Calculated results with some random noise added

At the approximate HSE06 level, substitutional yttrium on the hafnium sublattice next to yttrium replacing a hafnium atom in m-HfO2 shows a binding energy of the complex formed via Y_Hf(-1) + Y_Hf(0) → Y_Hf–Y_Hf(-1) of 0.13 eV.